junction between In0.8125Ga0.1875As0.8125Sb0.1875 and In0.3125Al0.6875As on a (001) InP substrate by ML-HSE06+SOC (remark: this method failed a lab check) -> conduction band offset E_c(In0.3125Al0.6875As) − E_c(In0.8125Ga0.1875As0.8125Sb0.1875) 0.88 eV
amorphous Si41N17B13C29 at 2.865 g/cm³ by ML-r2SCAN+rVV10 (remark: a learned potential made the glass) -> Young's modulus E 285 GPa
ScCuSe2 (P2_1/c, No. 14), neutral vacant scandium site (Va(Sc)), Sc-rich conditions by ML-r²SCAN -> formation energy 5.46 eV
crystalline Zr3TiN4 on amorphous HfO2 by ML-r²SCAN (remark: a learned potential made the glass; this method failed a lab check) -> eWF 3.45 eV
PtS2 monolayer in contact with TiC(100) by ML-r2SCAN+rVV10 -> unrelaxed work of separation W_sep 0.69 J/m2
CsFe(HNbO4)F2 (C2221) by ML-r2SCAN+U and HSE06 -> high-frequency dielectric constant ε_∞ 3.35
P63/mmc Li3P(0001) on Pm-3m Na3OCl(100), fit 3 by ML-r2SCAN+rVV10 with HSE06 band edges -> valence band offset E_v(Li3P) − E_v(Na3OCl) 2.30 eV
Al0.5Ga0.5N/In0.125Al0.875N on Al0.1875Ga0.8125N(10−10) by ML-HSE06+SOC (remark: this method failed a lab check) -> conduction band offset E_c(In0.125Al0.875N) − E_c(Al0.5Ga0.5N) -0.02 eV